At the ML-HSE level, the point defect H<sub>i</sub> in AlF<sub>3</sub> (aluminum fluoride) (space group R-3c) (remark: further charges may be stable) shows an E<sub>c</sub> − ε(0/+1) of 3.58 eV. According to ML-r2SCAN+rVV10, Na<sub>2</sub>AuP (space group Cmcm) (at 300 K) has a phononic part of the thermal conductivity of 1.65 W m⁻¹ K⁻¹. At the ML-r2SCAN+rVV10 and r2SCAN level, Bi<sub>2</sub>MnSnS<sub>6</sub> (space group Pmn2<sub>1</sub>) shows a maximum piezoelectric coupling k² for the thickness mode of 7.73 %. According to ML-r²SCAN, TaZrC<sub>6</sub> (space group P4/mmm) has a ν of 0.275. At the ML-r²SCAN level, the neutral point defect Vac<sub>N</sub> in Zr<sub>3</sub>Ag<sub>3</sub>N (space group Fd-3m) (N-rich) shows a formation energy without structural relaxation of 4.68 eV. According to ML-r2SCAN + spin-orbit coupling, BiAuOSe (space group P2<sub>1</sub>) has a valence-band spin-splitting strength α<sub>v</sub> of 0.4113 eV Å. At the ML-r2SCAN+rVV10 level, a molybdenum(110) [Im-3m]/zinc telluride (110) [F-43m] junction shows an interfacial dipole of 0.76 eV. According to ML-HSE, TmVO<sub>4</sub> (thulium vanadate) (space group C2/m) (remark: 4f moments left out) has an energy by which FM order is favored over the best competing order of -1 meV per magnetic atom. At the ML-r²SCAN level, SiGa6Sn2 (space group P4/mmm) shows an elastic constant C<sub>13</sub> of 48 GPa. According to ML-r2SCAN+rVV10 shifted to the HSE06 gap, Cs<sub>4</sub>LaY<sub>3</sub>Se<sub>2</sub>S<sub>6</sub> (space group P-1) has a photon energy at which the direct absorption coefficient reaches 10 μm⁻¹ of 3.75 eV. At the ML-r2SCAN+rVV10 with HSE06 band edges level, Pd vacancy in PdSnS3 (space group C2/m) (in the growth that favours it most) (remark: further charges may be stable) shows a ΔE<sub>f</sub>(q = +1) with the Fermi energy at the VBM of 1.86 eV. At the ML-r2SCAN + spin-orbit coupling level, HfSnPbS<sub>9</sub> (space group Pmn2<sub>1</sub>) shows a spin-splitting energy ΔE (VB) of 0.55 meV. At the ML-r2SCAN shifted to the HSE06 gap level, Cu2AlFeO4 (space group Pna21) shows a long-wavelength refractive index of 2.30. At the ML-r²SCAN level, the (010) surface of YSiAs3 (space group Pna21) shows a predicted surface bandgap E<sub>g</sub> of 0.13 eV. According to ML-r²SCAN, Y<sub>2</sub>Au<sub>3</sub>Sb (space group R-3m) has an elastic constant C<sub>13</sub> of 70 GPa. According to ML-r²SCAN, Tb<sub>2</sub>MoO<sub>3</sub>(SeO<sub>3</sub>)<sub>3</sub> (space group Cmcm) has a splitting between the top valence band and the next same-spin band of 0.006 eV. At the ML-r²SCAN level, Ti<sub>3</sub>CoZn<sub>2</sub> (space group P4/mmm) shows an elastic constant C<sub>11</sub> of 185 GPa. According to ML-r²SCAN, Na<sub>2</sub>PdO<sub>2</sub> (space group Immm) has a CB1–CB2 separation of 2.53 eV. At the ML-r²SCAN level, Na<sub>2</sub>La<sub>2</sub>Ti<sub>3</sub>O<sub>10</sub> (space group R-3m) shows a universal anisotropy index A^U of 0.46. At the ML-r²SCAN level, SrZrTeO<sub>6</sub> (space group P-31c) shows a predicted direct band gap of 3.78 eV. According to ML-r²SCAN, Ta5Mn4Ge (space group P4/mmm) has a density of 13.6 g cm⁻³. At the ML-r²SCAN level, SrPdSn (space group P63/mmc) shows a R at λ = 550 nm of 59.0 %. At the ML-r²SCAN level, Hf<sub>7</sub>TaSn<sub>2</sub>C<sub>4</sub>Se (space group I4mm) shows an average elastic wave velocity v<sub>m</sub> of 3.18 km s⁻¹. At the ML-DD-r2SCANH with spin-orbit coupling level, Sr<sub>3</sub>Sn<sub>2</sub>O<sub>7</sub> (space group Cmcm) shows a DD-r²SCANH direct–fundamental gap difference E<sub>g</sub>,dir − E<sub>g</sub> of 0.137 eV.